According to ML-r²SCAN+D4, LaSn2HgPt4BrO14 (Pmmn) has a formation energy of -1.28 eV per atom.
At the ML-r²SCAN+rVV10 with HSE06 band edges level, Ga(010) on In2O3(0001) (corundum structure) shows an electron barrier of -0.58 eV.
At the ML-DFT (r2SCAN) level, BaIr2Zn5 (Immm, No. 71) shows a formation energy of -0.29 eV per atom.
According to an ML model of a learned potential, a-GeSiSbSeS (atomic ratio Ge:Si:Sb:Se:S = 30:14:15:35:6) has a density of 4.25 g/cm³.